Task: estimate the ML-r²SCAN result for Zr3Ge2N6 in R-3m.
Answer: heat of formation -1.1 eV atom⁻¹

Q: What does ML-HSE06 give for Be₆GeSi₄O₁₂ in P4̄3m, No. 215?
A: The high-frequency relative permittivity is 3.2.

Q: What does ML-r2SCAN+rVV10 give for a film of Ru(0001) on ZnO(112̄0) (wurtzite type) (remark: this method failed a lab check)?
A: The ideal work of separation (W_sep) is 1.8 J/m^2.

Task: estimate the ML-r2SCAN+U result for Zr₂Mn₂Cd₂Ni₇F₃₀ in P1̄, No. 2 (remark: without LO-TO splitting).
Answer: highest Γ-point phonon frequency 582 1/cm